The following values are all machine-learning estimates of the named functional's results, rather than calculations or measurements. Some random noise has been added.

The ML-estimated HSE06 result for the binding energy (cost of moving the two defects far apart, all species neutral) of an interstitial Ag atom adjacent to Ti at a site normally held by Si in Si is about 2.3 eV.
Based on ML-estimated HSE06, the association energy (energy released on pairing, with all species neutral) for the 1NN complex of a single Li interstitial with Al substituting for Ge in germanium is estimated at about 1.2 eV.
Modelling the Nb(110)-on-Ru-ended caesium chloride-type RuSi(111) interface carrying 3/4 ML of Zr (remark: not checked against measurements) with ML-estimated r2SCAN, one finds that the relaxed separation energy per unit area is 2.9 J/m2.
Turning to one Hf atom in place of a host Al atom in the first coordination shell of the As monovacancy in zinc-blende AlAs, the ML-estimated HSE06 association energy (energy released on pairing, with all species neutral) amounts to 1.3 eV.
Modelling interstitial Sc at the interface of amorphous La2O3 on Si(001) (remark: an idealized interface; a learned potential made the glass) with ML-estimated r2SCAN, one finds that the segregation energy per dopant atom is -1.13 eV.
For the Zn interstitial adjacent to Ni on the Ge sublattice in SiGe, we find the ML-estimated HSE06 pair binding energy (neutral charge states, negative if unbound) to be about 1.84 eV.
